# Output of a DFT surrogate

* KNbO3/AgTaxNb1−xO3 (x = 0.75) interface on BiScO3(001): an ML model of a dielectric-dependent hybrid+SOC (remark: this method failed a lab check) ΔEv (KNbO3 relative to AgTa0.75Nb0.25O3) -0.39 eV
* NaNbO3/PbSnxTi1−xO3 (x = 0.25) interface on BaTiO3(001): an ML model of a dielectric-dependent hybrid+SOC (remark: this method failed a lab check) ΔEv (NaNbO3 relative to PbSn0.25Ti0.75O3) -0.82 eV
* β-Al0.5Ga1.5O3/β-In0.5Ga1.5O3 on β-Y2O3(001): an ML model of a dielectric-dependent hybrid+SOC (remark: this method failed a lab check) ΔEv (β-Al0.5Ga1.5O3 relative to β-In0.5Ga1.5O3) 0.05 eV
* Sr0.5Pb0.5SnO3/LaAl0.25Sc0.75O3 on Sr0.5Pb0.5Zr0.5Sn0.5O3(001): an ML model of a dielectric-dependent hybrid+SOC (remark: this method failed a lab check) ΔEv (Sr0.5Pb0.5SnO3 relative to LaAl0.25Sc0.75O3) 0.36 eV
* β-Al0.5In0.25Ga1.25O3/β-(AlxIn1−x)2O3 (x = 0.75) interface on β-Al0.75In0.5Ga0.75O3(010): an ML model of a dielectric-dependent hybrid+SOC (remark: this method failed a lab check) ΔEv (β-Al0.5In0.25Ga1.25O3 relative to β-Al1.5In0.5O3) 0.36 eV
* La0.5Y0.5Al0.5Sc0.5O3/BaxSr1−xTiO3 (x = 0.5) interface on LaAl0.25Sc0.75O3(001): an ML model of a dielectric-dependent hybrid+SOC (remark: this method failed a lab check) ΔEv (La0.5Y0.5Al0.5Sc0.5O3 relative to Ba0.5Sr0.5TiO3) -0.39 eV
* β-AlxIn1−xGaO3 (x = 0.5)/β-Al1.5In0.25Ga0.25O3 interface on β-AlIn0.25Ga0.75O3(−201): an ML model of a dielectric-dependent hybrid+SOC (remark: this method failed a lab check) ΔEv (β-Al0.5In0.5GaO3 relative to β-Al1.5In0.25Ga0.25O3) 0.63 eV
* PbSnO3/NaNbO3 interface on Ba0.5Sr0.5TiO3(001): an ML model of a dielectric-dependent hybrid+SOC (remark: this method failed a lab check) ΔEv (PbSnO3 relative to NaNbO3) 0.50 eV
* CaxPb1−xTiO3 (x = 0.5)/LaAlxSc1−xO3 (x = 0.5) interface on La0.5Y0.5Ga0.5Sc0.5O3(001): an ML model of a dielectric-dependent hybrid+SOC (remark: this method failed a lab check) ΔEv (Ca0.5Pb0.5TiO3 relative to LaAl0.5Sc0.5O3) 1.37 eV
* β-AlxIn1−xGaO3 (x = 0.75)/β-Al1.5In0.25Ga0.25O3 interface on β-Al0.5Ga1.5O3(−201): an ML model of a dielectric-dependent hybrid+SOC (remark: this method failed a lab check) ΔEv (β-Al0.75In0.25GaO3 relative to β-Al1.5In0.25Ga0.25O3) 0.24 eV
* YxBi1−xScO3 (x = 0.5)/NaSbO3 interface on SrTiO3(001): an ML model of a dielectric-dependent hybrid+SOC (remark: this method failed a lab check) ΔEv (Y0.5Bi0.5ScO3 relative to NaSbO3) 1.79 eV
* β-Al1.25In0.25Ga0.5O3/β-(AlxGa1−x)2O3 (x = 0.375) interface on β-Al0.5In0.25Ga1.25O3(001): an ML model of a dielectric-dependent hybrid+SOC (remark: this method failed a lab check) ΔEv (β-Al1.25In0.25Ga0.5O3 relative to β-Al0.75Ga1.25O3) -0.17 eV
* β-Al0.25In0.5Ga1.25O3/β-Ga2O3 on β-Ga2O3(001): an ML model of a dielectric-dependent hybrid+SOC (remark: this method failed a lab check) ΔEv (β-Al0.25In0.5Ga1.25O3 relative to β-Ga2O3) 0.18 eV
* PbZrxTi1−xO3 (x = 0.25)/NaTaO3 interface on KNbO3(001): an ML model of a dielectric-dependent hybrid+SOC (remark: this method failed a lab check) ΔEv (PbZr0.25Ti0.75O3 relative to NaTaO3) 1.07 eV
* Ba0.5Sr0.5Zr0.25Hf0.75O3/SrHfO3 on La0.5Bi0.5GaO3(001): an ML model of a dielectric-dependent hybrid+SOC (remark: this method failed a lab check) ΔEv (Ba0.5Sr0.5Zr0.25Hf0.75O3 relative to SrHfO3) 0.02 eV
* BaTixGe1−xO3 (x = 0.5)/NaSbO3 interface on BiAl0.75Sc0.25O3(001): an ML model of a dielectric-dependent hybrid+SOC (remark: this method failed a lab check) ΔEv (BaTi0.5Ge0.5O3 relative to NaSbO3) 1.01 eV
* LaGa0.25In0.75O3/BaTiO3 on SrTiO3(001): an ML model of a dielectric-dependent hybrid+SOC (remark: this method failed a lab check) ΔEv (LaGa0.25In0.75O3 relative to BaTiO3) -0.06 eV
* Sr0.5Ca0.5Zr0.75Hf0.25O3/PbTiO3 interface on SrTiO3(001): an ML model of a dielectric-dependent hybrid+SOC (remark: this method failed a lab check) ΔEv (Sr0.5Ca0.5Zr0.75Hf0.25O3 relative to PbTiO3) -1.57 eV
* AgTaxNb1−xO3 (x = 0.25)/LaxBi1−xGaO3 (x = 0.5) interface on YScO3(001): an ML model of a dielectric-dependent hybrid+SOC (remark: this method failed a lab check) ΔEv (AgTa0.25Nb0.75O3 relative to La0.5Bi0.5GaO3) 0.18 eV
* BiScO3/Sr0.5Pb0.5Hf0.75Ti0.25O3 on BaZrO3(001): an ML model of a dielectric-dependent hybrid+SOC (remark: this method failed a lab check) ΔEv (BiScO3 relative to Sr0.5Pb0.5Hf0.75Ti0.25O3) -0.01 eV
* β-(AlxGa1−x)2O3 (x = 0.375)/β-(AlxSc1−x)2O3 (x = 0.625) interface on β-Al0.25Ga1.75O3(001): an ML model of a dielectric-dependent hybrid+SOC (remark: this method failed a lab check) ΔEv (β-Al0.75Ga1.25O3 relative to β-Al1.25Sc0.75O3) 0.15 eV
* CaSnO3/SrxPb1−xZrO3 (x = 0.5) interface on PrScO3(001): an ML model of a dielectric-dependent hybrid+SOC (remark: this method failed a lab check) ΔEv (CaSnO3 relative to Sr0.5Pb0.5ZrO3) -1.66 eV
* β-Al1.25Ga0.75O3/β-Al0.25In0.25Ga1.5O3 on β-Al1.25Ga0.75O3(010): an ML model of a dielectric-dependent hybrid+SOC (remark: this method failed a lab check) ΔEv (β-Al1.25Ga0.75O3 relative to β-Al0.25In0.25Ga1.5O3) -0.14 eV
* Ba0.5Pb0.5Hf0.25Ti0.75O3/SrxPb1−xSnO3 (x = 0.5) interface on SrTiO3(001): an ML model of a dielectric-dependent hybrid+SOC (remark: this method failed a lab check) ΔEv (Ba0.5Pb0.5Hf0.25Ti0.75O3 relative to Sr0.5Pb0.5SnO3) 0.18 eV